Estimated by a model fitted to DFT

According to ML-estimated HSE06, the S-Co pair (S_O–Co_i) in hafnium oxide [Pca2_1, No. 29] (remark: shallow levels aren't counted) has a transition level above valence band (+7/+5) of 0.82 eV.
At the surrogate r²SCAN level, vacancy-mediated Ti diffusion on the Si sublattice in 4H-silicon carbide [P6_3mc, No. 186] (q = 0) shows a migration barrier of 4.97 eV.
At the ML-estimated HSE06 level, interstitial C next to interstitial H in monoclinic ZrO2 [P21/c] (remark: shallow levels aren't counted) shows a transition level above valence band (-1/-3) of 4.71 eV.
At the ML-estimated r²SCAN level, diffusion of interstitial N in corundum alumina [R-3c, No. 167] (q = -1) shows a migration barrier of 1.68 eV.